Predictions of a model fitted to DFT for known or invented materials:

ML-HSEsol predicts that CdIn5SnSbS8O (space group P2) has a static relative permittivity of 12.4.
ML-r2SCAN+rVV10 gives the (10-1) surface of Ba2ZnPN (space group P21/m) (from the bulk band edges) an ionization potential (IP) of 2.97 eV.
ML-r2SCAN+rVV10 gives Cr16H13Cl2As (space group P-1) an average electron effective mass of 3.1 m_e.
ML-r2SCAN with HSE06 band edges gives Mo on diamond(001) (remark: this method failed a lab check) a Schottky barrier height for electrons of 4.15 eV.
ML-DFT-r2SCAN predicts that Au4Ni2Zn (space group R-3m) has a modulus of rigidity of 31.3 GPa.
ML-r2SCAN+U predicts that Mn2In4Co5Cu5O20 (space group R-3m) (at 300 K) has a lattice thermal conductivity κ_pure of isotopically pure material of 10.3 W m⁻¹ K⁻¹.
ML-r2SCAN+rVV10 gives the (112) surface of Ga3SbAs2 (space group P42/mmc) a workfunction of 4.70 eV.
ML-r2SCAN+rVV10 gives KAg2Se2 (space group I4/mmm) an average linear thermal expansion coefficient at room temperature of 23.9 ppm/°C.
ML-DFT-r2SCAN predicts that the (110) surface of Si6P4N2O27 (space group C2/c) (from the bulk band edges) has an ionization potential (IP) of 9.21 eV.
ML-DFT-r2SCAN predicts that ScNiIr (space group Imma) has a ΔHf of -0.71 eV/atom.
ML-r2SCAN+rVV10 predicts that amorphous (WO3)0.639(Al2O3)0.238(La2O3)0.122 (remark: a learned potential made the glass) has a Young's modulus of elasticity of 56 GPa.
ML-r2SCAN+rVV10 predicts that C6H6ClNO2 (space group P21/m) has an estimated bandgap of 2.85 eV.